# A fitted model's guesses (not first-principles results)

[ML-DFT (r2SCAN)] orthorhombic SnNi2O4 [Imma], absolute temperature 300 K: tunnelling contribution as a percentage of thermal conductivity = 1.4
[ML-r2SCAN shifted to the HSE06 gap] CaGeIrO6 [C2/m]: c-axis refractive index at 589 nm = 2.81
[ML-r2SCAN+rVV10] BaZn2Sb2 [R-3m]: C_abs/V of a small sphere in water (700–1350 nm) = 1.09 μm²/μm³
[ML-DFT (r2SCAN)] tetragonal Mo2Cu2O5 [I-4]: Fermi-level density of states = 0.254 per eV per atom